Machine-learning estimates, not calculations

Be(10-11)/CuInSe₂(101) / ML-predicted r2SCAN+rVV10 (remark: this method failed a lab check: work of separation) / separation work: 1.3 J m⁻²
P4/mmm TiAl(101) on P6/mmm YCo5(0001) / ML-predicted r2SCAN+rVV10 / separation work: 4.86 J m⁻²
Te₂SO₇(010)/RbCaF₃(100) / ML-predicted r2SCAN+rVV10 / separation work: 0.15 J m⁻²
P4/nmm Ba2OTe(001) on R-3 BaSnF6(01-12) / ML-predicted r2SCAN+rVV10 / separation work: 0.4 J m⁻²
P42/mnm IrO2(101) on P-3m1 SrMg2As2(10-11) / ML-predicted r2SCAN+rVV10 (remark: this method failed a lab check: work of separation) / separation work: 1.71 J m⁻²
C2/m CuAl(10-1) on I41/amd Sn(110) / ML-predicted r2SCAN+rVV10 / separation work: 1.78 J m⁻²
PrMg(110)/Pt₃Ge(112) / ML-predicted r2SCAN+rVV10 / separation work: 3.91 J m⁻²
rhombohedral LaAlO₃(11-20)/BaSiN₂(010) / ML-predicted r2SCAN+rVV10 / separation work: 0.72 J m⁻²